Formula & Symmetry & Method & Remark & Result \\
\hline
LaCo$_5$ on ZnSe(001) & - & ML-r²SCAN with HSE06 band edges & this method failed a lab check & n-type barrier height 0.64 eV \\
Cs$_6$Si$_2$Bi$_4$P$_4$O$_{23}$ & P$\bar{1}$ & ML-r2SCAN meta-GGA & - & effective hole mass 13.1 m₀ \\
SrNb$_2$B$_3$ & Cmcm & ML-r2SCAN meta-GGA & - & bulk modulus 121 GPa \\
InNdO$_3$ & R3c & ML-r2SCAN meta-GGA & - & electron band mass 0.40 m₀ \\